Surrogate-model predictions

compound & method & remark & W$_{sep}$ [J m⁻²] \\
\hline
R-3m GaGeTe(0001) on P63/mmc Sc2O2S(0001) & surrogate r²SCAN+rVV10 & - & 0.26 \\
Mg(0001) on Ti-ended Ti3SiC2(0001) (312 MAX structure) & surrogate r²SCAN+rVV10 & this method has passed no lab check, and failed one on pairs that react & 2.58 \\
Im-3m Li(110) on Fm-3m LiBr(100) & surrogate r²SCAN+rVV10 & this method failed a lab check: work of separation & 0.34 \\
I4/m Nb21S8(100) on I4/mmm Sr4As2O(001) & surrogate r²SCAN+rVV10 & this method failed a lab check: work of separation & 1.14 \\
tetragonal Zr$_{3}$Te(110) on top of cubic MgPd(110) & surrogate r²SCAN+rVV10 & - & 2.82 \\
cubic PdCu$_{3}$(110) on top of B2 HoMg(100) & surrogate r²SCAN+rVV10 & - & 3.42 \\
hexagonal Cd(0001) on top of hexagonal Zr$_{5}$Si$_{3}$(0001) & surrogate r²SCAN+rVV10 & - & 2.34 \\
Cc Cu2SiSe3(010) on Pnnm CaBr2(010) & surrogate r²SCAN+rVV10 & - & 0.32 \\
tetragonal MoO$_{2}$(101) on top of tetragonal TiSb$_{2}$(112) & surrogate r²SCAN+rVV10 & - & 2.13 \\
Fm-3m HfB12(100) on I4/mcm Ir3Si(001) & surrogate r²SCAN+rVV10 & - & 5.52 \\
hexagonal Be(0001) on top of tetragonal BaTiO$_{3}$(110) & surrogate r²SCAN+rVV10 & this method failed a lab check: work of separation & 1.67 \\
cubic VN(100) on top of orthorhombic Sr$_{3}$P$_{4}$(100) & surrogate r²SCAN+rVV10 & this method failed a lab check: work of separation & 0.83 \\